Machine-learning estimates, not calculations

| crystal | theory | remark | work of separation [J/m²] |
|---|---|---|---|
| cubic Nb (100) on top of hexagonal SrAgP (10$\bar{1}$2) | ML-estimated r2SCAN+rVV10 | this method failed a lab check: work of separation | 2.29 |
| TaN (11$\bar{2}$0) [P$\bar{6}$m2] on top of SiO$_{2}$ (001) [P4$_{1}$2$_{1}$2] | ML-estimated r2SCAN+rVV10 | this method failed a lab check: work of separation | 2.67 |
| TiN(001) on YPO4(100) (zircon structure) | ML-estimated r2SCAN+rVV10 | this method failed a lab check: a work of adhesion's change between two substrates | 0.82 |
| trigonal Sc$_{2}$C (0001) on top of orthorhombic Ge$_{2}$ON$_{2}$ (100) | ML-estimated r2SCAN+rVV10 | this method failed a lab check: work of separation | 4.53 |
| hexagonal VB$_{2}$ (10$\bar{1}$1) on top of 6H SiC (10$\bar{1}$0) | ML-estimated r2SCAN+rVV10 | this method failed a lab check: work of separation | 3 |
| orthorhombic IrGe (001) on top of tetragonal SnO$_{2}$ (101) | ML-estimated r2SCAN+rVV10 | this method failed a lab check: work of separation | 1.48 |
| I4/mmm Rb2HgO2(001) on P4/nmm BaZrN2(001) | ML-estimated r2SCAN+rVV10 | - | 1.13 |
| hexagonal Ti$_{3}$Al (0001) on top of rhombohedral Ti$_{5}$Al$_{2}$C$_{3}$ (0001) | ML-estimated r2SCAN+rVV10 | - | 4.24 |
| rhombohedral B$_{6}$As (10$\bar{1}$1) on top of trigonal SrMg$_{2}$N$_{2}$ (0001) | ML-estimated r2SCAN+rVV10 | - | 1.41 |
| Al (111)–PbF$_{2}$ (110) (fluorite type) interface | ML-estimated r2SCAN+rVV10 | this method failed a lab check: a work of adhesion's change between two substrates | 0.76 |
| hexagonal Ti (0001) on top of orthorhombic Mo$_{2}$C (010) | ML-estimated r2SCAN+rVV10 | - | 5.32 |
| I4/mmm Sr4P2O(001) on Pnma SrCaGe(100) | ML-estimated r2SCAN+rVV10 | - | 1.16 |
| cubic Ca (100) on top of cubic Nb (100) | ML-estimated r2SCAN+rVV10 | - | 1.71 |
| orthorhombic Co$_{2}$Si (100) on top of cubic LiZnN (110) | ML-estimated r2SCAN+rVV10 | this method failed a lab check: work of separation | 3.02 |
| tetragonal Hf$_{3}$Ge (100) on top of hexagonal Ti$_{2}$AlN (0001) | ML-estimated r2SCAN+rVV10 | - | 3.81 |
| cubic FeRh (100) on top of tetragonal Mo$_{2}$N (001) | ML-estimated r2SCAN+rVV10 | - | 4.63 |